{"compound": "monoclinic Ti2GaAl4Ge", "space_group": "C2/m", "method": "ML-DFT (r2SCAN)", "remark": "probably metallic, and in good metals electrons carry most of the heat", "theoretical minimum κL [W/m·K]": 1.44}